Estimates for ideal, clean interfaces

compound & method & remark & work of separation [J/m²] \\
\hline
film of Y$_2$BiO$_2$(001) [I4/mmm] on AgIn$_5$Se$_8$(001) [P-42m] & ML-estimated r2SCAN+rVV10 & this method failed a lab check: work of separation & 2.06 \\
film of Ru(0001) [P6$_3$/mmc] on Pb$_2$O$_3$(10-2) [P2$_1$/c] & ML-estimated r2SCAN+rVV10 & this method failed a lab check: work of separation & 2.24 \\
CoAl(110) on B-ended ReB2(0001) (rhenium diboride structure) & ML-estimated r2SCAN+rVV10 & this method has passed no lab check, and failed one on pairs that react & 3.32 \\
film of Mo$_3$Ge(100) [Pm-3n] on La$_2$O$_2$S(0001) [P-3m1] & ML-estimated r2SCAN+rVV10 & this method failed a lab check: work of separation & 1.45 \\